Crystal & Symmetry & System & Method & Remark & Result \\
\hline
Nd$_{2}$NCl$_{3}$ & #60 & (100) facet & an ML model of the study of adsorption in HSE06+D4 (starting from r²SCAN+rVV10's structures) & - & H adsorption energy (HSE06+D4) 2.02 eV \\
amorphous La53Si43Y4 oxynitride with 50% N & - & - & ML-r²SCAN+rVV10 & a learned potential made the glass & Young's modulus of elasticity 96 GPa \\
Rb24BaSn10PbBr12Cl12 & P3m1 & - & ML-r²SCAN & - & modulus of rigidity (G) 7.5 GPa \\
AuIr$_{3}$B$_{2}$ & #12 & - & ML-r²SCAN & - & Drude plasma frequency 4.95 eV \\
ytterbium(II) iodide & #164 & - & ML-r²SCAN and r²SCAN+rVV10 & - & static relative permittivity 6.55 \\
La4Tl3 & I-43d & (310) surface & ML-RPBE & - & DFT (RPBE) adsorption energy for N* -2.33 eV \\
amorphous Sr10Ge6Te59Se25 & - & - & ML-r²SCAN with HSE06's shift & a learned potential made the glass; this method failed a lab check & estimated Tauc gap 0.80 eV \\
Mo(Ba) alloy at 600 K & - & - & ML-r²SCAN & - & ΔG$_{seg}$ (bulk → GB) -2.54 eV \\